Estimates from a network trained on simulations for known or invented materials (not calculations).

With ML-DFT (r2SCAN), we obtain for La5Co8Sn12 (Cmcm) a density of states at the Fermi level of 0.477 per eV per atom. With ML-DFT (r2SCAN), we obtain for RbCa$_{2}$O (Cmme) a density of states at the Fermi level of 0.444 per eV per atom. With ML-DFT (r2SCAN), we obtain for CuAuAs (P3m1) a density of states at the Fermi level of 0.338 per eV per atom. Calculations on Pd$_{2}$CoMn$_{6}$ (P-6m2) with ML-DFT (r2SCAN) yield a density of states at the Fermi level of 0.464 per eV per atom. With ML-DFT (r2SCAN), we obtain for TaAu$_{2}$ (Immm) a density of states at the Fermi level of 0.385 per eV per atom. Calculations on ScGa2Sn (I4/mmm) with ML-r2SCAN+rVV10 yield a density of states at the Fermi level of 0.368 per eV per atom. Calculations on BaMg$_{2}$ (P6$_{3}$/mmc) with ML-DFT (r2SCAN) yield a density of states at the Fermi level of 0.76 per eV per atom. Calculations on Y3ZrAs4 (P4/mmm) with ML-DFT (r2SCAN) yield a density of states at the Fermi level of 0.224 per eV per atom.